Machine-learning estimates, not calculations

## m-HfO2, La_Hf-Si_O pair
estimated HSE06 results
pair binding energy (La_Hf(-1) + Si_O(0) → La_Hf–Si_O(-1)): 0.71 eV

## 4H-SiC, complex of the Ag-on-C substitution and Ti occupying one Si site at nearest-neighbour separation
surrogate HSE06 results
complex binding energy, Ag_C(+2) + Ti_Si(0) → Ag_C–Ti_Si(+2): 0.96 eV